Estimated by a model fitted to DFT

ML-predicted HSE06 run on polar orthorhombic HfO2, Mg_Hf-Cu_i complex finished: fixed-charge binding energy for Mg_Hf(0) + Cu_i(+2) → Mg_Hf–Cu_i(+2) = 0.9 eV
surrogate HSE06 run on wurtzite GaN, complex of fluorine replacing a nitrogen atom and hafnium at a gallium site finished: neutral complex dissociation energy = 0.52 eV
ML-HSE06 run on monoclinic Ga2O3, nearest-neighbour configuration of Mo on the Ga sublattice and the Li-on-Ga substitution finished: binding energy (attraction positive) for Li_Ga(-1) + Mo_Ga(+3) → Li_Ga–Mo_Ga(+2) = 1.66 eV
ML-predicted HSE06 run on bulk 2H-WS2, one Nb atom in place of a host W atom adjacent to the Al-on-W substitution finished: binding energy (positive if they attract) (Al_W(-1) + Nb_W(-1) + h⁺ → Al_W–Nb_W(-1)) = -0.25 eV
surrogate HSE06 run on rutile SnO2 [P42/mnm], F_i-Na_i pair finished: binding energy (positive if they attract) (Fermi level at mid-gap) = 0.77 eV
ML-HSE06 run on bixbyite Sc2O3, Ni interstitial paired with one F atom in an interstitial position at nearest-neighbour distance finished: binding energy of the neutral pair = 2.87 eV
ML-predicted HSE06 run on diamond cubic Si, Pd_Si-Co_i pair finished: binding energy (positive if they attract) (between neutral defects) = 1.2 eV
ML-estimated HSE06 run on zinc-blende GaAs [F-43m], P on As's site next to Zr on Ga's site finished: binding energy in the neutral charge state = 0.05 eV
ML-estimated HSE06 run on CaF2 [Fm-3m], nearest-neighbor pair of manganese on the calcium site and hafnium replacing a calcium atom finished: neutral binding energy = 2 eV
ML-predicted HSE06 run on 3C-SiC [F-43m], Na_C-N_i complex finished: stabilization energy of the pair in Na_C(+1) + N_i(+1) → Na_C–N_i(+2) = 1.85 eV
ML-estimated HSE06 run on BN [F-43m], one Ga atom in place of a host N atom and Y substituting for B on neighbouring sites finished: fixed-charge binding energy for Ga_N(0) + Y_B(0) → Ga_N–Y_B(0) = 1.15 eV
ML-predicted HSE06 run on 2H-MoS2, Cu occupying one Mo site with Se occupying one S site as its nearest neighbour finished: binding energy (positive if they attract) (Cu_Mo(-2) + Se_S(0) → Cu_Mo–Se_S(-2)) = 0.1 eV
surrogate HSE06 run on α-Al2O3, complex of a Ge atom occupying an Al site and substitutional O on the Al sublattice finished: charge-neutral pair binding energy = 3.16 eV
surrogate HSE06 run on germanium, nearest-neighbor pair of sulfur in place of one germanium atom and iron in place of one germanium atom finished: binding energy (positive if they attract) (Fe_Ge(0) + S_Ge(0) → Fe_Ge–S_Ge(0)) = 0.77 eV
ML-predicted HSE06 run on wurtzite ZnO, Si occupying one Zn site and substitutional P on the Zn site side by side finished: binding energy for E_F pinned at the conduction band's bottom = -0.79 eV
ML-predicted HSE06 run on wurtzite AlN, one Sn atom in place of a host Al atom next to the Sr-on-Al substitution finished: energy released by the reaction Sn_Al(-1) + Sr_Al(-1) → Sn_Al–Sr_Al(-2) = -0.15 eV
ML-estimated HSE06 run on orthorhombic Si2N2O, phosphorus on the silicon site next to a zinc atom occupying a silicon site finished: binding energy (positive if they attract) (P_Si(-1) + Zn_Si(-2) → P_Si–Zn_Si(-3)) = -0.59 eV
ML-estimated HSE06 run on hexagonal La2O3, substitutional Zn on the La site next to La at a site normally held by O finished: neutral binding energy = 5.07 eV
ML-predicted HSE06 run on bixbyite In2O3 [Ia-3], first-neighbour pair formed by substitutional Y on the In site and the Zn-on-In substitution finished: binding energy in the neutral charge state = 0.16 eV
ML-predicted HSE06 run on monoclinic ZrO2, Na on Zr's site next to Zn on Zr's site finished: stabilization energy of the pair in Na_Zr(-1) + Zn_Zr(-2) → Na_Zr–Zn_Zr(-3) = 0.64 eV
ML-estimated HSE06 run on anatase TiO2, Ca on the Ti sublattice immediately neighbouring Al substituting for Ti finished: association energy for Al_Ti(-1) + Ca_Ti(-2) → Al_Ti–Ca_Ti(-3) = -0.09 eV
estimated HSE06 run on fluorite CeO2, complex of the Ga_Ce substitutional defect and La occupying one Ce site at nearest-neighbour separation finished: binding energy of the complex formed via Ga_Ce(-1) + La_Ce(-1) → Ga_Ce–La_Ce(-2) = 0.24 eV
ML-HSE06 run on periclase (MgO), first-neighbour pair formed by the Ga-on-Mg substitution and the Ca_Mg substitutional defect finished: binding energy, neutral complex from neutral partners = 0.08 eV
ML-estimated HSE06 run on diamond, Zn-on-C substitution adjacent to substitutional O on the C site finished: energy gain upon O_C(+1) + Zn_C(0) → O_C–Zn_C(+1) = 4.57 eV